All values below are estimates from a machine-learned model of what the named method would give, not calculations or measurements. Some random noise has been added.

Here the work of separation after relaxation for the interface between Ta(110) and TiN(110) (rock salt structure) containing a sheet density of 4.5e14 O atoms per cm² (remark: this method has passed no lab check, and failed one on pairs that react) is given by estimated r2SCAN+rVV10 as 3.21 J m⁻².
Estimated r2SCAN puts the relaxed work of separation (cost per unit area of detaching the film, with the impurity on the more favourable face) for Ru(0001) bonded to Nb2O5(111) (B-type pentoxide structure) with O impurities at 1.4e15 cm⁻² in between (remark: not checked against measurements) at 0.03 J m⁻².
[estimated r2SCAN+rVV10] The work of separation (relaxed separated slabs minus the joined interface, per unit area, with the impurity on its preferred side) for a layer of Cu(111) on a substrate of Li2SiO3(100) (lithium metasilicate structure) with C at an areal density of 10.7 nm^-2 sandwiched between them (remark: this method failed a lab check: a work of adhesion's change between two substrates) is 0.3 J m⁻².
Within estimated r2SCAN+rVV10, the work of separation for TaN-terminated TaN(11-21) (ε-TaN structure) coated with Tl(0001), with 13.3 H atoms per square nanometre at the boundary (remark: this method has passed no lab check, and failed one on pairs that react) comes to 0.82 J m⁻².
Within the estimated r2SCAN+rVV10 approximation, the interfacial work of separation for the Bi(0001)/MoSi2(101) (molybdenum disilicide structure) interface after the addition of B at 1.50 monolayer coverage (remark: this method has passed no lab check, and failed one on pairs that react) takes the value 0.6 J m⁻².
The predicted relaxed work of separation (impurity left on the energetically preferred surface) for a film of Ag(111) on Ta-terminated TaN(0001) (tungsten carbide structure) with 1.2e15 atoms/cm² of N at the interface (remark: not checked against measurements), using estimated r2SCAN, is 0.6 J m⁻².
What does estimated r2SCAN give for the impurity-modified work of separation of an interface holding 1.9 B atoms per square nanometre between Ru(0001) and Pd2Si(11-21) (Fe2P structure) (remark: not checked against measurements)? 3.4 J m⁻².
In the case of Co(0001) on Ta-terminated TaN(10-11) (tungsten carbide structure) with a sheet density of 5.1e14 Al atoms per cm² between them (remark: this method has passed no lab check, and failed one on pairs that react), the interfacial work of separation (both surfaces relaxed, impurity retained by the one that binds it more strongly) from estimated r2SCAN+rVV10 is 3.9 J m⁻².
If estimated r2SCAN+rVV10 is used for the Be(0001)/KBr(110) (rock salt structure) interface with 11.6 atoms/nm² of Cl (remark: this method failed a lab check: a work of adhesion's change between two substrates), the resulting relaxed separation work is about 0.5 J m⁻².
The short answer is that the estimated r2SCAN work of adhesion (energy per area to part the interface into relaxed surfaces, leaving the impurity where the energy is lower) for the Sn(100)/Si3N4(0001) (β-silicon nitride structure) boundary decorated with C at a dose of 5.3e14 cm^-2 (remark: not checked against measurements) is 0.5 J m⁻².
For the interface between Au(001) and IrO2(110) (rutile structure) containing a sheet density of 1.0e15 B atoms per cm² (remark: this method has passed no lab check, and failed one on pairs that react), the work of adhesion (energy per area to part the interface into relaxed surfaces, leaving the impurity where the energy is lower) at the estimated r2SCAN+rVV10 level of theory is 2.5 J m⁻².
The estimated r2SCAN prediction for the relaxed separation work of the W(110)/MgO(001) (rock salt structure) boundary decorated with a sheet density of 3.4e14 B atoms per cm² (remark: not checked against measurements) is 1.2 J m⁻².
Estimated r2SCAN+rVV10 relaxed work of separation (impurity left on the energetically preferred surface) for the Al(111)/Nb-terminated NbB2(0001) (aluminium diboride structure) interface after the addition of 6.9 atoms of O per square nanometre (remark: this method has passed no lab check, and failed one on pairs that react): 2.1 J m⁻².
In the case of the Pd(111)/SrSnO3(001) (orthorhombic perovskite structure) junction incorporating 5.4 F atoms per square nanometre (remark: not checked against measurements), the relaxed separation work from estimated r2SCAN is 1.8 J m⁻².
With the estimated r2SCAN functional, the relaxed separation energy per unit area for Ir(111) on RuO2(110) (rutile structure) with 1.1e15 atoms/cm² of S between them (remark: not checked against measurements) works out to about 0.2 J m⁻².
Result for NiAl(110) on WB(110) (α-MoB structure) with 1/3 ML of C where the two meet (remark: this method has passed no lab check, and failed one on pairs that react), estimated r2SCAN+rVV10 level, separation energy per unit area (after relaxation, impurity kept on the side that minimizes the energy): about 3.1 J m⁻².
